{"formula": "Y2Cu3B6", "sg": "Cmmm", "case": "(221) surface", "xc": "ML-r2SCAN", "azimuthally averaged tensile surface stress [N/m]": 1.65}
{"formula": "hexagonal Y2MnInC(11-20) slab", "sg": "P6_3mc", "xc": "ML-r2SCAN", "azimuthally averaged tensile surface stress [N/m]": 0.73}